Approximate values from a learned model for real and hypothetical materials (not first-principles results)

Q: What does ML-r2SCAN give for Ru$_6$Pt$_2$Pd (space group P-3m1)?
A: The interband ε2 (5 eV) is 5.6.

Q: What does ML-r²SCAN+rVV10 give for Zn$_8$In$_{14}$BiTe$_7$ (space group I-4)?
A: The interband ε2 (5 eV) is 5.5.

Task: estimate the ML-r2SCAN result for Pd$_2$V$_3$GeS$_6$ (space group P-62m).
Answer: interband ε2 (5 eV) 9

Task: estimate the ML-r2SCAN result for V$_3$W (space group Pnma).
Answer: interband ε2 (5 eV) 14

Q: What does ML-r2SCAN give for YScCSe (space group Cm)?
A: The interband ε2 (5 eV) is 7.8.

Q: What does ML-r2SCAN give for Ca2Ir5Pt (space group Pbam)?
A: The interband ε2 (5 eV) is 6.6.

Q: What does ML-r2SCAN give for Pd$_3$Tl (space group P6$_3$/mmc)?
A: The interband ε2 (5 eV) is 5.7.

Task: estimate the ML-r²SCAN+rVV10 result for Y$_6$SbTe$_2$Se$_3$ (space group C2/m).
Answer: interband ε2 (5 eV) 7.9

Task: estimate the ML-r2SCAN result for Pt4AuZn5 (space group P4/mmm).
Answer: interband ε2 (5 eV) 6.4

Task: estimate the ML-r2SCAN result for Zr2InO33 (space group P31m).
Answer: interband ε2 (5 eV) 1.2

Q: What does ML-r2SCAN give for Ba2Pd4Ga3Ge (space group P-4m2)?
A: The interband ε2 (5 eV) is 5.4.

Task: estimate the ML-r2SCAN result for Ba$_6$ZnMg$_5$ (space group P4$_2$/n).
Answer: interband ε2 (5 eV) 2.1